Estimates, from a fitted model

Columns: ML-estimated bandgap [electron-volts]; ML-estimated coefficient of thermal conductivity [W/(m K)]; ML-estimated bulk modulus [GPa]
Ta2CuO6 = 2.6 4.89 200
Y2MgPtO6 = 2.7 3.69 170
ZrTbKS3 = 1.3 7.1 60
TlKBr4O12 = 4.0 1.05 21
FeBa2BrO3 = 2.3 2.79 61
WLu6O12 = 3.6 2.53 160
Na0.8Li0.2SbP2S6 = 2.4 1.03 21
CrCu3TlSe4 = 0.9 0.78 40